| Crystal | Functional | Remark | Work of interfacial separation [J/m^2] |
|---|---|---|---|
| Fm-3m Co2FeSi(110)/I4mm Pb2ZrTiO6(110) [perovskite (100)] interface | ML-r2SCAN+rVV10 | this method failed a lab check | 1.5 |
| Cmcm SrSn(010)/Pm-3n Mo3Si(110) interface | ML-r2SCAN+rVV10 | this method failed a lab check | 2.0 |